| Crystal | Space group | Case | Method | Remark | Result |
|---|---|---|---|---|---|
| PtBa2 | #166 | - | ML-r2SCAN, quasi-harmonic to first order | - | direction-averaged linear expansion coefficient α_L(300 K) computed with the r2SCAN functional 15.2 ×10⁻⁶ K⁻¹ |
| La3As2Se | #164 | (10-13) surface | ML-r2SCAN | - | E_vac − E_F 2.83 eV |
| Pa2CoCeO8 | #10 | neutral cobalt vacancy (VCo), under cobalt-rich conditions | ML-r2SCAN+U | - | formation enthalpy 3.12 eV |
| YCu2 contact on BeTe(001) | - | - | ML-r2SCAN with HSE06 band edges | this method failed a lab check | n-SBH 1.32 eV |
| AlGaCuF7 | #12 | - | ML-HSE06 | - | estimated band gap 3.57 eV |
| glassy B0.61Al0.39O0.297N0.802 | - | - | ML-r2SCAN | a learned potential made the glass | static dielectric constant 7.7 |
| Ca2Si | Fm-3m | neutral Si vacancy, Si-rich | ML-r2SCAN | - | formation enthalpy 2.78 eV |
| In4Au3Sr3 | #220 | - | ML-HSE06 | - | estimated band gap 0.00 eV |
| glassy (BaO)0.525(La2O3)0.25(TiO2)0.225 | - | - | ML-r2SCAN with HSE06's shift | a learned potential made the glass; this method failed a lab check | estimated Tauc gap energy E_T 4.53 eV |
| WIn2N2 | #174 | (20-21) surface | ML-r2SCAN | - | surface energy σ 0.59 J/m2 |
| In(101)/GeS monolayer junction | - | - | ML-r2SCAN+rVV10 with HSE06 band edges | this method failed a lab check | n-SBH 0.81 eV |
| Ca2SiSe4 | #62 | silicon on the selenium site (SiSe) | ML-r2SCAN+rVV10 with HSE06 band edges | further charges may be stable | (+/0) thermodynamic transition level above the valence band edge 1.41 eV |